Surrogate-model predictions

ML-estimated HSE06 gives a complex of aluminum in place of one silicon atom and an I_O substitution in HfSiO4 [I41/amd] (remark: shallow levels aren't counted) a ε(0/-2) − E_V of 6.27 eV.
estimated HSE06 gives a complex of a single C vacancy and P occupying one C site at nearest-neighbour separation in 4H-SiC (remark: shallow levels aren't counted) a location of ε(+3/+1) above the valence band edge of 1.09 eV.
surrogate HSE06 gives a complex of an Y atom occupying a Ga site and an extra, interstitial Co atom in zinc-blende GaAs a stabilization energy of the pair in Y_Ga(0) + Co_i(+1) → Y_Ga–Co_i(+1) of 0.15 eV.
ML-estimated r2SCAN gives vacancy-mediated chlorine diffusion in GaN [P63mc] (wurtzite, on N's site, paired with a vacancy of N, charge +1) a migration barrier of 4.34 eV.
ML-estimated HSE06 predicts that a nearest-neighbor pair of interstitial O and La on the Hf site in polar orthorhombic HfO2 has a binding energy, neutral complex from neutral partners of 0.83 eV.
ML-HSE06 gives O on the Si site paired with a C_i interstitial in silicon a binding energy (positive if they attract) (Fermi level at the valence band's top) of 2.19 eV.
ML-HSE06 predicts that Cd on Al's site next to N on O's site in α-Al2O3 (remark: shallow levels aren't counted) has a location of ε(+3/+2) above the valence band edge of 0.78 eV.
surrogate HSE06 predicts that Ni(i)^+2 in MoS2 (bulk 2H) has a migration barrier of 0.97 eV.
estimated r2SCAN predicts that diffusing Ta interstitials in the +2 charge state in zinc-blende BAs has a migration enthalpy of 2.83 eV.
ML-predicted HSE06 predicts that a complex of substitutional Hf on the In site and substitutional Ta on the Ga site at nearest-neighbour separation in InGaZnO4 [P2/m] (an ordered alloy) has an energy released by the reaction Hf_In(+1) + Ta_Ga(+2) → Hf_In–Ta_Ga(+3) of -0.3 eV.
ML-predicted HSE06 gives Be on Ga's site next to Cu on Ga's site in zinc-blende GaSb an energy lowering upon pairing, Be_Ga(-1) + Cu_Ga(-2) → Be_Ga–Cu_Ga(-3) of -0.47 eV.
ML-predicted HSE06 predicts that one W atom in place of a host Zr atom and the Sr-on-Zr substitution side by side in monoclinic ZrO2 [P21/c] has a E_B (neutral) of 4.99 eV.
ML-predicted HSE06 gives a complex of carbon in place of one oxygen atom and calcium in place of one silicon atom in sinoite (Si2N2O) (remark: shallow levels aren't counted) a (+3/+2) level measured from the valence band maximum of 0.19 eV.
ML-estimated r2SCAN gives the W_Be–V_Be complex in charge state +2 in BeO (wurtzite) a hopping barrier for long-range diffusion of 2.8 eV.
ML-predicted HSE06 predicts that a nearest-neighbor pair of an Y atom occupying a Ce site and a Sb atom occupying a Ce site in fluorite CeO2 (remark: shallow levels aren't counted) has a transition level above valence band (+2/+1) of 0.6 eV.
ML-predicted HSE06 gives the nearest-neighbour pair of substitutional N on the F site and the F monovacancy in fluorite CaF2 (remark: shallow levels aren't counted) a transition level above valence band (+1/0) of 3.12 eV.
estimated HSE06 gives a sodium interstitial beside fluorine on the arsenic site in zinc-blende AlAs (remark: shallow levels aren't counted) a +1/-1 thermodynamic level (from VBM) of 1.42 eV.
surrogate HSE06 gives the nearest-neighbour pair of one Mo atom in place of a host Zn atom and Ga substituting for Zn in zinc-blende ZnS [F-43m] (remark: shallow levels aren't counted) a transition level below conduction band (+2/+1) of 1.94 eV.
estimated HSE06 gives a complex of interstitial C and an extra, interstitial O atom in bixbyite In2O3 [Ia-3] a charge-conserving binding energy for C_i(+4) + O_i(0) → C_i–O_i(+4) of 0.74 eV.
surrogate HSE06 gives Mo on Cu's site next to S on O's site in cuprite Cu2O a neutral complex dissociation energy of 0.03 eV.
ML-predicted HSE06 gives Se occupying one P site next to the Ca_In substitutional defect in zinc-blende InP a fixed-charge binding energy (q = 0) of 0.55 eV.
ML-HSE06 predicts that the Mg_Si-S_N complex in β-Si3N4 [P63/m] has a binding energy (positive if they attract) (Mg_Si(-2) + S_N(-1) → Mg_Si–S_N(-3)) of -0.43 eV.
ML-HSE06 predicts that Hf occupying one La site immediately neighbouring Li at a site normally held by La in hexagonal La2O3 (remark: shallow levels aren't counted) has a thermodynamic charge transition level (-1/-3) from the valence band of 5.04 eV.
ML-predicted HSE06 gives one Ni atom in an interstitial position and substitutional Zn on the Ga site on neighbouring sites in β-Ga2O3 a reaction energy gain for Zn_Ga(-1) + Ni_i(+1) → Zn_Ga–Ni_i(0) of 0.75 eV.
estimated r2SCAN gives the +4 state of Hf(i) in LiTaO3 (rhombohedral) a migration barrier of 3.33 eV.
ML-predicted HSE06 gives the first-neighbour pair formed by Sn occupying one Zn site and the Zn_i defect in wurtzite ZnO a binding energy (attraction positive) for Sn_Zn(+2) + Zn_i(+2) → Sn_Zn–Zn_i(+4) of -1.9 eV.
surrogate HSE06 predicts that the Be-on-Si substitution adjacent to one Be atom in place of a host Si atom in α-quartz SiO2 [P3221] (remark: shallow levels aren't counted) has a position of the -1/-2 level above the VBM of 3.42 eV.
ML-predicted HSE06 gives Al on C's site next to interstitial Fe in C [Fd-3m] (remark: shallow levels aren't counted) a E(0/-1) − E_VBM of 4.7 eV.
surrogate HSE06 predicts that gallium replacing a titanium atom next to indium in place of one titanium atom in anatase TiO2 has a binding energy of the +1 complex of 0.57 eV.
ML-estimated r2SCAN predicts that diffusing Co interstitials in the -1 charge state in zinc-blende ZnSe has a kinetic barrier to long-range diffusion of 0.63 eV.
ML-HSE06 gives the nearest-neighbour pair of La on the Sn sublattice and Si at a site normally held by Sn in rutile SnO2 [P42/mnm] a pair binding energy (La_Sn(-1) + Si_Sn(0) → La_Sn–Si_Sn(-1)) of 0.52 eV.
surrogate HSE06 gives fluorine replacing a germanium atom next to interstitial oxygen in zinc-blende SiGe [F-43m] (an ordered alloy) a binding energy (positive if they attract) (F_Ge(0) + O_i(0) → F_Ge–O_i(0)) of 1.43 eV.